These calculated values have been blurred a little, so none is exact

cubic Y2O3, H_i-H_i pair by approximate HSE06 → binding energy (positive if they attract) (Fermi level at mid-gap) -0.05 eV
cubic Sc2O3 [Ia-3], first-neighbour pair formed by the Sc monovacancy and Al on the Sc sublattice by approximate HSE06 → pair binding energy at total charge -3 -0.08 eV
diamond cubic Si [Fd-3m], B_Si-B_Si complex by approximate HSE06 → binding energy (positive if they attract) (Fermi level at the valence band's top) -0.77 eV
beta-Ga2O3, nearest-neighbour configuration of the Ge-on-Ga substitution and S occupying one O site by approximate HSE06 → ε(+3/+1) above the valence band maximum 1.3 eV
HfZrO4 [Pc], C_O-La_Zr pair, an ordered alloy by approximate HSE06 → transition level above valence band (+1/0) 3.2 eV
wurtzite GaN, one Be atom in place of a host Ga atom and a vacancy on the Ga sublattice on neighbouring sites by approximate HSE06 (remark: Be_Ga–v_Ga can rearrange into a lower defect) → distance of the -1/-2 level below the conduction band 1.27 eV
monoclinic ZrO2 [P21/c], Ge on Zr's site next to La on Zr's site by approximate HSE06 → reaction energy gain for Ge_Zr(-2) + La_Zr(-1) → Ge_Zr–La_Zr(-3) -0.38 eV
Al2O3, La_Al bound to a nearest-neighbour Al vacancy carrying total charge -3, θ-phase by approximate r2SCAN (remark: The r2SCAN search in the smaller supercell gave a path whose top lies 0.3 eV above this path's highest saddle in that same cell) → hopping barrier for long-range diffusion (along [0 1 0]) 3.03 eV
monoclinic HfO2, vacancy-assisted F on O sites (with V_O) [+3] by approximate r2SCAN (remark: The guest and the vacancy have formal charges of one sign, so they may repel, and be kept together only by the definition) → kinetic barrier to long-range diffusion (within the (1 0 0) plane) 1.53 eV
InP [F-43m], vacancy-mediated S_P (V_P partner) with charge 0, zinc-blende by approximate HSE06 → migration energy (in all three dimensions) 2.49 eV
zinc-blende GaP, complex of Zn on the Ga sublattice and N substituting for P at nearest-neighbour separation by approximate HSE06 → binding energy (positive if they attract) (Fermi level at the valence band's top) -0.26 eV
alpha-quartz GeO2, nitrogen at an oxygen site paired with substitutional yttrium on the germanium sublattice by approximate HSE06 (remark: N_O–Y_Ge(+3) can rearrange into a lower defect; N_O–Y_Ge(+3) may not be converged; N_O–Y_Ge can rearrange into a lower defect; the host may rearrange around N_O–Y_Ge(+2); a lower state of N_O–Y_Ge(+3) may be missing) → ε(+3/+2) above the valence band maximum -0.07 eV